{"formula": "CoY7S5", "sg": "Cmc21", "xc": "ML-r2SCAN meta-GGA", "average volume per atom [A^3/atom]": 22.4}
{"formula": "Ag2SiF8", "sg": "C2/m", "xc": "ML-r²SCANh", "average volume per atom [A^3/atom]": 12.9}